# Predictions of a model fitted to DFT for real and hypothetical materials (not calculations)

Calculations on tetragonal LiCdGa3As4 [P-42m] with ML-HSE06 hybrid DFT yield a predicted electronic band gap of 0.86 eV. Calculations on the junction between Hg0.625Mg0.375Se0.125Te0.875 and In0.8125Ga0.1875As0.5P0.5, strained to GaAs (001) with ML-HSE06+SOC (remark: this method failed a lab check) yield a conduction band discontinuity ΔEc (positive if higher in In0.8125Ga0.1875As0.5P0.5) of 0.13 eV. With ML-r2SCAN meta-GGA, we obtain for orthorhombic Co3Sb [Pmma] an enthalpy of formation of 0.16 eV per atom. Calculations on the junction between β-Ga2O3 and β-(In0.25Ga0.75)2O3, strained to β-Ga2O3 (010) with an ML model of a dielectric-dependent hybrid+SOC (remark: this method failed a lab check) yield a valence band discontinuity ΔEv (positive if higher in β-Ga2O3) of -0.05 eV. With ML-r²SCAN+rVV10, we obtain for a-(Ga2O3)0.505(In2O3)0.275(SnO2)0.165(Na2O)0.055 (remark: a learned potential made the glass) an elastic modulus (E) of 111 GPa. With ML-r2SCAN meta-GGA, we obtain for PtSn2 on Si(001), with segregated Ti an interfacial energy per unit area (γ_int) of 0.57 J m⁻². With ML-HSE06 hybrid DFT, we obtain for trigonal CsHf20Te8H [P-3m1] a predicted electronic band gap of 0.00 eV. With ML-r²SCAN+rVV10, we obtain for a-(Y2O3)0.587(SiO2)0.222(HfO2)0.19 (remark: a learned potential made the glass) a volumetric mass density of 5.41 g/cc. With ML-r2SCAN meta-GGA, we obtain for a neutral O vacancy in Ca4Nb2O9 [P63/m] (O-rich) an E_f of 5.99 eV. With ML-r2SCAN meta-GGA, we obtain for a neutral nitrogen monovacancy (v(N)) in rhombohedral NbVInN [R-3] (N-rich conditions) an E_f of 3.26 eV. With ML-HSE06 hybrid DFT, we obtain for a-Si0.44La0.36Y0.13Ti0.07O1.048N0.471 (remark: a learned potential made the glass) a predicted electronic band gap taking tail states into account of 3.77 eV. With ML-r²SCAN+rVV10 with HSE06 band edges, we obtain for the Fm-3m LiI(100)/I4/mmm Tb2O2Te(103) heterojunction (remark: 4f levels left out) a valence band discontinuity ΔEv (positive if higher in LiI) of -1.62 eV. With ML-HSE06 hybrid DFT, we obtain for orthorhombic Na2Ti2S5 [Ima2] a predicted electronic band gap of 1.45 eV. With ML-r2SCAN meta-GGA, we obtain for trigonal Mg3Ga9NiSn24Pt3 [P3m1] a K0 of 58 GPa. Calculations on trigonal Ti3Si2CBr18 [P3] with ML-r²SCAN+U+rVV10 yield a K0 of 10.7 GPa. With ML-r²SCAN+rVV10, we obtain for I4/mmm Ba2SnO4(001) on top of F-43m GaN(110) (remark: this method failed a lab check) a work of separation of 1.11 J m⁻². With ML-r²SCAN+rVV10 with HSE06 band edges, we obtain for the R-3m CuCrO2(11-20)/P4mm BaTiO3(100) heterojunction a valence band discontinuity ΔEv (positive if higher in CuCrO2) of 1.87 eV. Calculations on the junction between InAlAs (In fraction 0.6875) and InP, strained to GaAs (001) with ML-HSE06+SOC (remark: this method failed a lab check) yield a conduction band discontinuity ΔEc (positive if higher in InP) of -0.01 eV. With ML-r2SCAN meta-GGA, we obtain for Li6MgSe4 [P-42m] a K0 of 35.5 GPa. With ML-r2SCAN meta-GGA, we obtain for NiB on GaSb(110) an interfacial energy per unit area (γ_int) of 0.70 J m⁻². With an ML model of a dielectric-dependent hybrid+SOC, we obtain for the junction between PbZr0.25Ti0.75O3 and Sr0.5Ca0.5ZrO3, strained to SrTiO3 (001) (remark: this method failed a lab check) a valence band discontinuity ΔEv (positive if higher in PbZr0.25Ti0.75O3) of 1.51 eV. Calculations on orthorhombic La6Y6Zn2In9Ag9 [Cmcm] with ML-r2SCAN meta-GGA yield a K0 of 65 GPa. With ML-HSE06 hybrid DFT, we obtain for Sr6ScCr(BO3)6 [R-3] a high-frequency dielectric constant ε∞ of 3.08. With ML-r²SCAN+rVV10, we obtain for TiAl(101) on ThO2(110) (fluorite structure) (remark: this method failed a lab check) a work of separation of 1.37 J m⁻². Calculations on a neutral oxygen monovacancy (VO) in monoclinic La8Mg7O19 [C2/c] (O-rich conditions) with ML-r2SCAN meta-GGA yield an E_f of 6.41 eV. Calculations on P-6m2 ZrTe(10-10) deposited on Pa-3 RuS2(100) with ML-r²SCAN+rVV10 with HSE06 band edges (remark: this method failed a lab check) yield a ΦBn of 0.40 eV. With ML-r²SCAN+rVV10, we obtain for a-(TiO2)0.83(Nb2O5)0.123(Bi2O3)0.047 (remark: a learned potential made the glass) a volumetric mass density of 4.59 g/cc. Calculations on Mg3Hf on amorphous ZrO2 with 4.5 O/nm² between them with ML-r2SCAN meta-GGA (remark: a learned potential made the glass) yield a work of adhesion Wad for rigid separation of 3.36 J m⁻². With ML-r2SCAN meta-GGA, we obtain for orthorhombic ZnGeAsSb [I212121] a mean κ_lat at room temperature with no phonon–isotope scattering (r2SCAN phonon BTE) of 13.3 W/m·K. Calculations on hexagonal RbCePo2 [P63/mmc] with ML-r²SCAN+rVV10 yield a CBM effective mass of 23.7 m₀. Calculations on monolayer Sb2Te3 on Cd(10-10) with ML-r²SCAN+rVV10 with HSE06 band edges (remark: this method failed a lab check) yield a ΦBn of -0.24 eV. Calculations on the P42/mnm TiO2(100)/I4/mmm Ba2ZrO4(001) heterojunction, coincidence cell 2 with ML-r²SCAN+rVV10 with HSE06 band edges yield a valence band discontinuity ΔEv (positive if higher in TiO2) of -2.21 eV.